A machine-learned model estimated all of the following values to approximate the stated functional; they are not calculations or measurements. Some random noise has been added.

The surrogate HSE06 hybrid DFT value of the binding energy (positive if they attract) (between neutral defects) for the Te$_{Si}$-Nb$_{i}$ associate in diamond cubic elemental silicon is 0.7 eV.
Density functional theory with surrogate HSE06 hybrid DFT puts the complex binding energy for neutral defects (positive means attraction) for a Fe-for-Si substitution adjacent to the Cr interstitial in zinc blende SiGe (#216, an ordered alloy) at 2.48 eV.
With surrogate HSE06 hybrid DFT, the binding energy (positive if they attract) (between neutral defects) for Ni replacing Ge neighboring an Al interstitial defect in zinc-blende Si₀.₅Ge₀.₅ (No. 216, an ordered alloy) is 2.7 eV.
Within surrogate HSE06 hybrid DFT, the interstitial-to-cluster binding energy for the complex formed when an extra hydrogen atom between lattice sites joins the BeV cluster in diamond cubic silicon (remark: all defects neutral) comes to about 2.6 eV.
The table lists the surrogate HSE06 hybrid DFT binding energy of the complex (neutral defects, positive = bound) for the complex formed by a carbon substitutional and a silver interstitial (C_{Ge}–Ag_{i}) in diamond-cubic germanium (Fd-3m) as about 0.15 eV.
As for interstitial Au adjacent to a Be atom occupying a Si lattice site in zinc-blende Si0.5Ge0.5 (ordered mixed crystal), the pair binding energy (isolated defects minus complex) for neutral defects with surrogate HSE06 hybrid DFT comes out at 1.3 eV.
Evaluating the complex binding energy (neutral defects, > 0 is attractive) for a sulfur interstitial neighboring gallium on the silicon site in zinc-blende Si<sub>0.5</sub>Ge<sub>0.5</sub> (alloy in an ordered configuration) with surrogate HSE06 hybrid DFT gives 0.7 eV.
The surrogate HSE06 hybrid DFT value of the incremental interstitial binding energy for the vacancy-centred S4V cluster in Ge after capturing an interstitial nickel atom (remark: all defects neutral) is 1.4 eV.
With the surrogate HSE06 hybrid DFT functional, the binding energy (positive if they attract) (between neutral defects) for Si-site P complexed with a H interstitial defect in zinc-blende SiGe (F-43m, cubic, alloy with ordered site occupancy) works out to 1.0 eV.
